## orthorhombic Ti2Ir3Ni3 in #47
ML-DFT (r2SCAN) results
bulk modulus: 261 GPa

## monoclinic Zr2Ti5Cr2MoO19 in #11
ML-r2SCAN+U results
estimated band gap: 0.98 eV

## tetragonal TeLaBi2(112) surface in #129
ML-DFT (r2SCAN) results
work function: 3.81 eV

## MgS/AlAs0.4375Sb0.5625 on GaP(110)
ML-HSE06 + SOC results
remark: this method failed a lab check
hole barrier from the first layer into the second: -2.49 eV

## a-In5As43Se52
ML-r2SCAN with HSE06's shift results
remark: a learned potential made the glass; this method failed a lab check
estimated Tauc gap: 1.41 eV

## interface of β-(In0.125Ga0.875)2O3 with β-AlIn0.5Ga0.5O3, pseudomorphic on β-AlIn0.25Ga0.75O3(010)
an ML model of a dielectric-dependent hybrid + SOC results
remark: this method failed a lab check
hole barrier from the first layer into the second: 0.01 eV

## Ni(111)/BaWO4(101)
ML-r2SCAN+rVV10 with HSE06 band edges results
electron barrier: 2.50 eV

## Ca3Ni6SiB2 in R-3m
ML-DFT (r2SCAN) results
plasma frequency: 3.19 eV

## tetragonal Ta2OsGe(110) surface in #86
ML-DFT (r2SCAN) results
work function: 4.19 eV

## Sc3GaO6 in Cmc21
ML-DFT (r2SCAN) results
mean lattice thermal conductivity with one isotope of each element at 300 K by the Boltzmann equation in r2SCAN: 4.5 W/(m K)

## amorphous 59HfO2·20.5Al2O3·20.5SiO2
ML-DFT (r2SCAN) results
remark: a learned potential made the glass
static dielectric constant: 12.4

## Mg(0001) on LaInO3(100) (orthorhombic perovskite structure)
ML-r2SCAN+rVV10 with HSE06 band edges results
electron barrier: 0.66 eV

## interface of GaAsP (P fraction 0.1875) with GaSb, pseudomorphic on GaSb(110)
ML-HSE06 + SOC results
remark: this method failed a lab check
electron barrier from the first layer into the second: 0.94 eV

## a-Al13Ge25Se55S7
ML-hybrid DFT (HSE06) results
remark: a learned potential made the glass
estimated gap without tail states: 2.40 eV

## triclinic Zn12GeSi5O24 in #1
ML-hybrid DFT (HSE06) results
electronic permittivity: 2.95

## monoclinic K2CdSI7Br2 in #14, T = 300 K
ML-r2SCAN+rVV10 results
isotopically pure lattice thermal conductivity: 0.251 W/(m K)

## hexagonal NbGe2(0001) on rhombohedral SmSI(0001)
ML-r2SCAN+rVV10 results
remark: this method failed a lab check
work of separation: 0.35 J/m²

## rhombohedral IrNb3(TaO4)6 in #146
ML-DFT (r2SCAN) results
remark: without LO-TO splitting
top optical phonon: 983 cm-1

## orthorhombic In4As3P in #25, As-site C
ML-hybrid DFT (HSE06) results
remark: further charges may be stable
transition level above valence band (0/-1): 0.03 eV

## orthorhombic AuPbI2(100) surface in #51
ML-r2SCAN+rVV10 results
ionization energy: 5.52 eV

## TiOCl3 in P21, Dy on Ti's site, in the growth that favours it most
ML-r2SCAN with HSE06 band edges results
remark: further charges may be stable
formation energy with Fermi level in mid gap: 2.11 eV

## Fm-3m ScSe(100) on P63/mmc Zr2N2S(0001)
ML-r2SCAN+rVV10 results
remark: this method failed a lab check
work of separation: 1.40 J/m²

## monoclinic Al8Zn4CrW3(10-2) surface in #6
ML-DFT (r2SCAN) results
work function: 4.38 eV

## Na2AuB5O9 in Cm
ML-DFT (r2SCAN) results
remark: without LO-TO splitting
top optical phonon: 1459 cm-1